BONH₂ [P2₁/c, #14], B self-interstitial (Bᵢ) | ML-hybrid DFT (HSE06) (remark: further charges may be stable) | transition level ε(+1/0) measured from the VBM 3.87 eV
DyWO4Br [P-1] | ML-DFT (r2SCAN) (remark: 4f levels left out) | predicted band-gap energy 2.90 eV